Estimated by a model fitted to DFT

Compound & Space group & Case & Method & Remark & Result \\
\hline
bulk 2H-MoS$_{2}$ & P6$_{3}$/mmc, #194 & migration of the Ru interstitial, q = +2 & estimated r2SCAN meta-GGA & - & migration barrier 1.42 eV \\
α-quartz GeO$_{2}$ & P3$_{1}$21, #152 & complex formed by B replacing Ge and S replacing O (BGe–SO) & ML-estimated HSE06 hybrid DFT & - & binding energy (energy released on pairing) for B$_\text{Ge}$[-1] + S$_\text{O}$[0] → (B$_\text{Ge}$–S$_\text{O}$)[-1] 0.6 eV \\
rhombohedral AlLaO$_{3}$ & R$\bar{3}$c, #167 & migration of the N interstitial, q = +5 & ML-r2SCAN meta-GGA & - & migration barrier 2.21 eV \\
AlN & - & migration of the Se interstitial, q = -2 & ML-HSE06 hybrid DFT & - & migration barrier 1.34 eV \\
wurtzite ZnO & P63mc & S on O's site next to interstitial C & surrogate HSE06 hybrid DFT & - & binding energy (energy released on pairing) for S$_\text{O}$[0] + C$_\text{i}$[+1] → (S$_\text{O}$–C$_\text{i}$)[+1] 0.04 eV \\
tetragonal SnO & P4/nmm, #129 & migration of the N interstitial, q = -3 & ML-r2SCAN meta-GGA & - & migration barrier 1.29 eV \\
beta-Si$_{3}$N$_{4}$ & - & complex formed by Fe replacing Si and interstitial Si (Fe$_\text{Si}$–Si$_\text{i}$) & surrogate HSE06 hybrid DFT & shallow levels aren't counted & (-1/-2) level relative to the valence band maximum 4.42 eV \\
alpha-quartz SiO$_{2}$ & - & complex formed by Hf replacing Si and Se replacing O (HfSi–SeO) & ML-HSE06 hybrid DFT & - & binding energy (energy released on pairing) for Hf$_\text{Si}$[0] + Se$_\text{O}$[+1] → (Hf$_\text{Si}$–Se$_\text{O}$)[+1] 0.7 eV \\
α-Al$_{2}$O$_{3}$ & R$\bar{3}$c, #167 & complex formed by Se replacing O and Si replacing Al (SeO–SiAl) & estimated HSE06 hybrid DFT & shallow levels aren't counted & (-1/-2) level relative to the valence band maximum 7.68 eV \\
HfZrO4 & Pc & Ca on Hf's site next to In on Zr's site, an ordered alloy & surrogate HSE06 hybrid DFT & shallow levels aren't counted & (-1/-3) level relative to the valence band maximum 1.45 eV \\
2H-WS$_{2}$ & P6$_{3}$/mmc, #194 & complex formed by Ga replacing W and Li in an interstitial position (Ga$_\text{W}$–Li$_\text{i}$) & surrogate HSE06 hybrid DFT & - & binding energy (energy released on pairing) for E$_{F}$ at the CBM 1.52 eV \\
cubic diamond (C) & - & complex formed by interstitial C and Cu in an interstitial position (C$_\text{i}$–Cu$_\text{i}$) & estimated HSE06 hybrid DFT & shallow levels aren't counted & (0/-1) level relative to the valence band maximum 3.49 eV \\